Estimated by a model fitted to DFT

Fm-3m Au(111) on Pm-3m RuAl(100) / estimated r2SCAN+rVV10 / interfacial work of separation: 3.3 J m⁻²
rutile IrO2(101)/rock-salt GdSb(100) / estimated r2SCAN+rVV10 / interfacial work of separation: 2.93 J m⁻²
β-Zr2N2S(0001)/hexagonal AlN(0001)A / estimated r2SCAN+rVV10 / interfacial work of separation: 3.31 J m⁻²
trigonal TiTe2(0001)/MAX-phase Zr2InN(10-10) / estimated r2SCAN+rVV10 / interfacial work of separation: 1.05 J m⁻²
C40 TaGe2(0001)/cubic GeTe(111) / estimated r2SCAN+rVV10 (remark: this method failed a lab check: work of separation) / interfacial work of separation: 1.41 J m⁻²
cubic CoSi2(110)/NaCl-type NdTe(100) / estimated r2SCAN+rVV10 / interfacial work of separation: 1.79 J m⁻²
P63/mmc TiSe(10-10) on R-3m NaTmS2(0001) / estimated r2SCAN+rVV10 (remark: this method failed a lab check: work of separation) / interfacial work of separation: 0.24 J m⁻²
cubic La(110)/anti-ThCr2Si2-type Gd2BiO2(101) / estimated r2SCAN+rVV10 / interfacial work of separation: 2.25 J m⁻²
fcc Pt(100)/α-Ta(110) / estimated r2SCAN+rVV10 / interfacial work of separation: 6.78 J m⁻²
P4/mmm CoPt(100) on P-62m Pt2Ge(10-11) / estimated r2SCAN+rVV10 / interfacial work of separation: 3.63 J m⁻²
cubic ScAl3(111)/cubic YPd3(111) / estimated r2SCAN+rVV10 / interfacial work of separation: 3.36 J m⁻²
P4/mbm Hf3Si2(110) on P-31m SrSb2O6(10-11) / estimated r2SCAN+rVV10 (remark: this method failed a lab check: work of separation) / interfacial work of separation: 4.26 J m⁻²
Fm-3m VH2(110) on F-43m GaAs(110) / estimated r2SCAN+rVV10 (remark: this method failed a lab check: work of separation) / interfacial work of separation: 1.52 J m⁻²
cubic HoTl(111)/orthorhombic ScSi(010) / estimated r2SCAN+rVV10 / interfacial work of separation: 1.87 J m⁻²
cubic LaNi2(111)/trigonal Ti3O(0001) / estimated r2SCAN+rVV10 / interfacial work of separation: 3.03 J m⁻²
N-terminated Ta2N(−12−11) (ε-Fe2N structure) covered by Co(0001) / estimated r2SCAN+rVV10 (remark: this method has passed no lab check, and failed one on pairs that react) / interfacial work of separation: 3.78 J m⁻²
cubic RhSi(110)/cubic SrMg(110) / estimated r2SCAN+rVV10 / interfacial work of separation: 2.29 J m⁻²
P63mc BeO(11-20) on P-3m1 CaMg2Bi2(10-11) / estimated r2SCAN+rVV10 / interfacial work of separation: 0.39 J m⁻²
B-terminated W2B(001) (CuAl2 structure) covered by Ta(110) / estimated r2SCAN+rVV10 (remark: this method has passed no lab check, and failed one on pairs that react) / interfacial work of separation: 5.5 J m⁻²
orthorhombic AgCuS(100)/rhombohedral KYS2(0001) / estimated r2SCAN+rVV10 / interfacial work of separation: 0.58 J m⁻²
orthorhombic V2C(010)/SiO2(101) [I-42d] / estimated r2SCAN+rVV10 (remark: this method failed a lab check: work of separation) / interfacial work of separation: 2.98 J m⁻²
P4/mmm TiAl(001) on Pm-3n Nb3Ge(100) / estimated r2SCAN+rVV10 / interfacial work of separation: 4.05 J m⁻²
cubic CeO2(110)/tetragonal ZnGeAs2(110) / estimated r2SCAN+rVV10 / interfacial work of separation: 1.37 J m⁻²
cubic CdSe(100)/brownmillerite Ba2In2O5(100) / estimated r2SCAN+rVV10 / interfacial work of separation: 2.28 J m⁻²